Estimated by a model fitted to DFT

compound & space group & system & method & result \\
\hline
GaP & - & substitutional C on the P sublattice diffusing with a P vacancy [+2], zinc-blende & ML-estimated r2SCAN & migration barrier 2.43 eV \\
orthorhombic Si2N2O & - & C interstitial in charge state 0 & surrogate r2SCAN & migration barrier 2 eV \\
C & Fd-3m & Si migration by the interstitial mechanism, diamond-cubic, charge +4 & estimated r2SCAN & diffusion barrier 2.74 eV \\
BN & - & Ru interstitial with charge +2, hexagonal & surrogate r2SCAN & migration energy 0.62 eV \\
zircon, ZrSiO4 & - & Ag atom at an interstitial site, q = +2 & ML-r2SCAN & rate-limiting migration barrier 0.26 eV \\
La2O3 & P-3m1 & Se migration by the vacancy mechanism, hexagonal, on O's site, paired with a vacancy of O, charge 0 & ML-r2SCAN & long-range migration barrier 2.83 eV \\
AlN & P63mc & Al-site Ta with an adjacent Al vacancy in the -1 charge state, wurtzite & ML-r2SCAN & kinetic barrier to long-range diffusion 2.98 eV \\
HfO2 & - & diffusing In interstitials with charge +1, polar orthorhombic & estimated HSE06 & kinetic barrier to long-range diffusion 1.64 eV \\